# Estimates from a network trained on simulations for materials that may not exist (not first-principles results)

Ca3Sc3(BO3)5 (P63mc) by ML-DFT (r2SCAN) (remark: without LO-TO splitting) -> top optical phonon 1400 cm-1
K4NaNp3O12 (Im-3m) by ML-DFT (r2SCAN) -> hole mass 18.8 m_e
Ga4SiSb2Se (I-42m) by ML-HSE06 with spin-orbit coupling where it matters, averaged at 300 K, over all directions -> mean hole mass in HSE06 0.306 mₑ
ZrNi3(10-11) [P63/mmc] grown on LaVO4(010) [P21/c] by ML-r²SCAN+rVV10 (remark: this method failed a lab check) -> work of separation 1.69 J/m²
KInCl2 (P213), (210)-oriented surface by ML-r²SCAN+rVV10 -> ionization energy 4.87 eV
RhCu3 (P3), copper–rhodium anti-site defect pair, charge: 0 by ML-DFT (r2SCAN) -> energy to exchange two nearby atoms -0.18 eV
Ag3Sn(001) [Pmmn] deposited on AlGaN2(010) [Pmc21] [wurtzite (10-10)] by ML-r²SCAN+rVV10 with HSE06 band edges (remark: this method failed a lab check) -> electron barrier 2.15 eV
BaSc3Al9Ag4As (Pmmm) by ML-DFT (r2SCAN) -> shear modulus 52 GPa